Approximate values from a learned model for known or invented materials:

With ML-r²SCAN+rVV10 with HSE06 band edges, we obtain for single-layer MoS2 supported on TaC(100) (remark: this method failed a lab check) an n-type barrier height of 0.20 eV.
Calculations on melt-quenched amorphous 56.2TiO2–35.7SiO2–8.1Ta2O5 (mol%) with ML-r²SCAN (remark: a learned potential made the glass) yield a predicted band gap including tail states of 3.10 eV.
Calculations on CaZrSn6 [P4/mmm] with ML-r²SCAN yield a bulk elastic modulus of 61 GPa.
Calculations on Nb2O5 [C2/m] (at 300 K) with ML-r²SCAN yield a lattice thermal conductivity κl in the absence of isotopic disorder of 9.2 W/mK.
Calculations on HoBiTe3 [R3m] with ML-r²SCAN+rVV10 (remark: without LO-TO splitting) yield an ω_max(Γ) of 158 cm^-1.
With ML-r²SCAN+rVV10, we obtain for NaPrSnSe3 [P21] an E_form of -1.42 eV/atom.
Calculations on BaSF [C2/m] with ML-HSE yield an electronic contribution to the dielectric constant of 3.31.
Calculations on Sm2GeSe4 [P21/m] with ML-HSE (remark: 4f levels left out) yield a predicted bandgap energy of 0.89 eV.
Calculations on the c-BN(001)/NbSn2 interface with ML-r²SCAN with HSE06 band edges (remark: this method failed a lab check) yield an n-type barrier height of 3.07 eV.
With ML-r²SCAN, we obtain for Be2Pb2SbP3 [C2] a predicted bandgap energy of 0.00 eV.
With ML-RPBE, we obtain for a (001) slab of YbAsS [Pnma] a S adsorption energy (RPBE) of 0.43 eV.
Calculations on MgCu3Ir3O8 [Pm] with ML-r²SCAN yield a predicted bandgap energy of 0.35 eV.